Machine-learning estimates, not calculations

Task: estimate the ML-predicted r2SCAN+rVV10 result for tetragonal Pd4Se(001)/monoclinic CoGe(110).
Answer: ideal work of separation 3.54 J/m^2

Q: What does ML-predicted r2SCAN+rVV10 give for C2/c Cu6Sn5(100) on P4mm BaTiO3(110) (remark: this method failed a lab check: work of separation)?
A: The ideal work of separation is 0.73 J/m^2.